formula	space group	system	method	remark	result
tetragonal Pd3Y2	No. 139	-	ML-r²SCAN	-	net magnetic moment 0.000 μB per atom
rhombohedral RaBa23Si15O60(NO4)	No. 160	-	ML-r²SCAN	-	density 4.77 g/cm³
orthorhombic ScCa2N	No. 65	-	ML-r²SCAN+rVV10	-	states at Fermi level 0.537 per eV per atom
MgSi4Sn4O	P213	-	ML-r²SCAN+rVV10	-	Young's modulus 80 GPa
monoclinic Y2Ag3Ga	No. 8	-	ML-r²SCAN	-	absorption of a small sphere in water (700 to 1350 nm) 5.18 μm²/μm³
monoclinic BiTeSnO6	No. 9	at 300 K	ML-r²SCAN+U	-	median lifetime (heat carriers) 6.8 ps
Be4Si3Ge3As9	C2	-	ML-r²SCAN	-	largest longitudinal g 14 mV m/N
trigonal NaAgS	No. 147	chlorine-for-sulfur substitution	ML-HSE	further charges may be stable	transition level below conduction band (0/-1) 0.05 eV
monoclinic GdSr3N3	No. 12	-	ML-HSE	-	estimated least direct gap 1.39 eV
monoclinic Ta3O6N	No. 8	-	ML-r²SCAN	-	cohesive energy with spin-orbit coupling 7.23 eV/atom
orthorhombic BaLa2CoO5	No. 71	-	ML-r²SCAN+U	-	Young's modulus 132 GPa
monoclinic Rb2Ba3In2GeAs6	No. 5	-	ML-r²SCAN+rVV10	-	distance to the next conduction band 0.48 eV
monoclinic NiWTiF6	No. 15	at 300 K	ML-r²SCAN+U	-	heat capacity weighted anharmonic linewidth percent of frequency 2.26
tetragonal Rb3In2I7	No. 139	-	ML-r²SCAN+rVV10	-	states at the Fermi level 0.162 per eV per atom
tetragonal Mg3AuY4	No. 139	-	ML-r²SCAN	-	interband ε2 (0.75 eV) 40.2
trigonal FrNa3S2	No. 164	-	ML-HSE	-	estimated least direct gap with spin-orbit coupling 3.03 eV